Surrogate-model predictions

Task: estimate the ML-predicted HSE06 result for the 1NN complex of the Mn interstitial with one C atom in place of a host Si atom in 4H-SiC (P63mc).
Answer: binding energy (positive if they attract) (between neutral defects) 1.59 eV

Q: What does surrogate HSE06 give for fluorine in place of one oxygen atom paired with oxygen substituting for zinc in wurtzite ZnO (P63mc)?
A: The defect-pair binding energy for F_O(+1) + O_Zn(-1) → F_O–O_Zn(0) is 1.86 eV.

Q: What does surrogate HSE06 give for Sn at a C site beside Si in place of one C atom in C (Fd-3m)?
A: The binding energy for all-neutral constituents is -3.18 eV.

Q: What does ML-estimated HSE06 give for the nearest-neighbour configuration of one As atom in place of a host O atom and Se substituting for O in β-Ga2O3?
A: The reaction energy gain for As_O(+1) + Se_O(0) → As_O–Se_O(+1) is 0.74 eV.

Q: What does ML-predicted HSE06 give for an O vacancy beside a Be_Ti substitution in rutile TiO2 (P42/mnm)?
A: The binding energy (positive if they attract) (Fermi level at mid-gap) is 0.62 eV.

Task: estimate the ML-estimated HSE06 result for Mg on the Zr sublattice next to Nb at a site normally held by Zr in monoclinic ZrO2.
Answer: binding energy (positive if they attract) (Mg_Zr(-2) + Nb_Zr(0) → Mg_Zr–Nb_Zr(-2)) 0.11 eV

Task: estimate the ML-HSE06 result for the Sn_Hf-H_i complex in polar orthorhombic HfO2 (Pca21).
Answer: binding energy (Fermi level at the conduction band's bottom) 0.32 eV

Q: What does surrogate HSE06 give for a single Mn interstitial immediately neighbouring the Al vacancy in zinc-blende AlAs?
A: The binding energy when E_F lies at the valence band's top is 1.14 eV.

Q: What does surrogate HSE06 give for a complex of Ag substituting for Si and As on the Si sublattice at nearest-neighbour separation in diamond cubic Si?
A: The binding energy (positive if they attract) (Fermi level at the conduction band's bottom) is 1.35 eV.

Q: What does surrogate HSE06 give for the first-neighbour pair formed by the S-on-N substitution and the Be_i defect in wurtzite GaN?
A: The binding energy with the Fermi level at mid-gap is -1.13 eV.

Task: estimate the ML-predicted HSE06 result for the nearest-neighbour configuration of As occupying one B site and substitutional C on the N site in hexagonal BN.
Answer: binding energy of the complex formed via As_B(+1) + C_N(0) → As_B–C_N(+1) 3.42 eV

Q: What does ML-predicted HSE06 give for the Li-on-Mg substitution directly beside the Ni interstitial in MgO (Fm-3m)?
A: The binding energy (positive if they attract) (Li_Mg(-1) + Ni_i(+1) → Li_Mg–Ni_i(0)) is 0.91 eV.

Q: What does ML-HSE06 give for Ca substituting for In directly beside interstitial Na in bixbyite In2O3 (Ia-3)?
A: The neutral complex dissociation energy is 2.55 eV.

Q: What does ML-estimated HSE06 give for Se at an O site next to Ti in place of one Al atom in alpha-Al2O3 (R-3c)?
A: The binding energy (positive if they attract) (between neutral defects) is 0.28 eV.

Task: estimate the surrogate HSE06 result for a complex of Sn on the Ge site and a Cu interstitial in rutile GeO2.
Answer: E_B (neutral) 0.13 eV

Q: What does estimated HSE06 give for substitutional Cu on the La site immediately neighbouring Si at a site normally held by Al in rhombohedral LaAlO3?
A: The binding energy for all-neutral constituents is 4.75 eV.